TiGe₂ (101̄1) surface [P6₂22] by ML-r²SCAN => surface energy 1.29 J/m2
film of Cmcm SnSe(010) on Fd3̄m Ge(111) by ML-r2SCAN+rVV10 (remark: this method failed a lab check) => work of separation 0.88 J/m²
VMnPtGa [F4̄3m] by ML-r²SCAN => predicted band gap 0.00 eV
Pb₂TaPo₆ (101̄7) surface [R3̄] by ML-vdW-DF-cx => work function 4.23 eV